# Output of a DFT surrogate for materials that may not exist (not calculations)

## AgCoO₂(101̄0)/BaSnO₃(100)
ML-r2SCAN+rVV10 with HSE06 band edges results
valence offset (film less substrate): 0.4 eV

## hexagonal Si₃N₄(112̄0)/CuGaS₂(110)
ML-r2SCAN+rVV10 with HSE06 band edges results
valence offset (film less substrate): -1.4 eV

## Pnma CaSnO3(100) on P42/nmc HfO2(100), fit 3
ML-r2SCAN+rVV10 with HSE06 band edges results
valence offset (film less substrate): -0.7 eV

## P-3m1 Ba5Nb4O15(0001) on F-43m BeTe(110)
ML-r2SCAN+rVV10 with HSE06 band edges results
valence offset (film less substrate): -0.5 eV

## I4/mmm Bi2O2Te(103) on R-3m SnSb2Te4(0001)
ML-r2SCAN+rVV10 with HSE06 band edges results
valence offset (film less substrate): 0.1 eV

## BP(110)/monoclinic Al₂O₃(100)
ML-r2SCAN+rVV10 with HSE06 band edges results
valence offset (film less substrate): 2.1 eV

## SrAl₄O₇(110)/MgB₉N(101̄1)
ML-r2SCAN+rVV10 with HSE06 band edges results
valence offset (film less substrate): -2.9 eV

## Ca₂SnO₄(101)/MgS(100), lattice match 2
ML-r2SCAN+rVV10 with HSE06 band edges results
valence offset (film less substrate): -1.5 eV

## F-43m SiC(110) on Imma SiB3(110)
ML-r2SCAN+rVV10 with HSE06 band edges results
valence offset (film less substrate): -0.5 eV

## C2/c ZrMo2O8(001) on P42/mnm SnO2(100)
ML-r2SCAN+rVV10 with HSE06 band edges results
valence offset (film less substrate): -0.1 eV

## La₂Sn₂O₇(100)/Nb₃N₅(110) [Cmcm]
ML-r2SCAN+rVV10 with HSE06 band edges results
valence offset (film less substrate): -1.8 eV

## SrO(100)/MgSiAs₂(110)
ML-r2SCAN+rVV10 with HSE06 band edges results
valence offset (film less substrate): -1.5 eV

## P212121 BaGeO3(001) on P4/nmm PrOI(001)
ML-r2SCAN+rVV10 with HSE06 band edges results
remark: 4f levels left out
valence offset (film less substrate): 0.1 eV

## LaYO₃(100)/SrTiO₃(110)
ML-r2SCAN+rVV10 with HSE06 band edges results
valence offset (film less substrate): -0.2 eV

## R-3m AgScO2(0001) on F-43m BeTe(110)
ML-r2SCAN+rVV10 with HSE06 band edges results
valence offset (film less substrate): -0.2 eV

## F-43m ZnSe(110) on Cmcm InI(010)
ML-r2SCAN+rVV10 with HSE06 band edges results
valence offset (film less substrate): -1.0 eV